* CsKSeO4 (space group P21/m): ML-DFT (r2SCAN) predicted least direct gap 4.9 eV